{"formula": "Ca3Sr2Si2N6", "sg": "C2/c", "xc": "ML-DFT (r2SCAN)", "remark": "without LO-TO splitting", "highest phonon wavenumber at q = 0 (without LO–TO splitting) [1/cm]": 893}
{"formula": "SrNb2O6", "sg": "C2/m, No. 12", "xc": "ML-DFT (r2SCAN)", "remark": "without LO-TO splitting", "highest phonon wavenumber at q = 0 (without LO–TO splitting) [1/cm]": 837}